Y2AlVO6 in C2/m; ML-r²SCAN+U; m_h* (DOS) 11 m0
Rb2RaCl6 in P-1; ML-r²SCAN+rVV10; m_h* (DOS) 10 m0
monoclinic LuBW₉O₁₈ in #12; ML-r2SCAN; m_h* (DOS) 6 m0
monoclinic Ca₁₂Zr₂Ti₉IrO₃₆ in #5; ML-r2SCAN; m_h* (DOS) 6 m0
triclinic CaMn₄Si₂O₁₀ in #2; ML-r²SCAN+U; m_h* (DOS) 7 m0
orthorhombic Gd₃BiO₄I₄ in #38; ML-r²SCAN+rVV10; m_h* (DOS) 2.9 m0
orthorhombic lithium lutetium hafnium oxide (LiLuHfO₄) in #62; ML-r2SCAN; m_h* (DOS) 4 m0
monoclinic lithium scandium chromium selenide (Li₂ScCrSe₄) in #10; ML-r2SCAN; m_h* (DOS) 1.1 m0
rhombohedral KBrO₃ in #160; ML-r2SCAN; m_h* (DOS) 2.2 m0
monoclinic H₄SeSO₈ in #4; ML-r²SCAN+rVV10; m_h* (DOS) 13 m0
monoclinic lithium thallium protactinium selenide (LiTl₂PaSe₄) in #10; ML-r²SCAN+rVV10; m_h* (DOS) 0.7 m0
orthorhombic AgGaSeS in #24; ML-r²SCAN+rVV10; m_h* (DOS) 1.2 m0
tetragonal potassium beryllium arsenide (KBe₄As₃) in #123; ML-r2SCAN; m_h* (DOS) 1.7 m0
triclinic Cs₃Mn₃Be₄Ge₅S₂₀ in #1; ML-r2SCAN; m_h* (DOS) 6 m0
triclinic C₁₂H₂₂B₁₂Cl₁₂N₄ in #2; ML-r²SCAN+rVV10; m_h* (DOS) 8 m0
trigonal BaLa₅Cr₅TcO₁₈ in #143; ML-r²SCAN+U; m_h* (DOS) 7 m0